Machine-learning estimates, not calculations

With estimated HSE06, we obtain for the Sn_Hf-Zr_Si associate in hafnon (hafnium silicate) a binding energy (positive if they attract) (Sn_Hf(0) + Zr_Si(0) → Sn_Hf–Zr_Si(0)) of 0.25 eV.
With estimated HSE06, we obtain for the C_i-Te_i associate in zinc-blende ZnTe a binding energy (positive if they attract) (between neutral defects) of 0.86 eV.
Calculations on Be on Zr's site next to Re on Zr's site in HfZrO4 (space group Pc) (an ordered alloy) with estimated HSE06 yield a binding energy (positive if they attract) (Fermi level at mid-gap) of 1.09 eV.
Calculations on Ba on Hf's site next to interstitial O in monoclinic HfO2 (space group P21/c) with estimated HSE06 yield a binding energy (positive if they attract) (Ba_Hf(0) + O_i(0) → Ba_Hf–O_i(0)) of 1.6 eV.